1. LaNbO4(110) on top of cubic C(111): ML-r2SCAN+rVV10 with HSE06 band edges ΔEc (film relative to the substrate) -1.05 eV